Rough figures, taken from calculations and perturbed at random

baddeleyite-type HfO2, Sr at a site normally held by Hf and one Ca atom in place of a host Hf atom side by side; approximate HSE06 (remark: the host may rearrange around Ca_Hf–Sr_Hf(-2)); thermodynamic charge transition level (-2/-4) from the valence band: 2.03 eV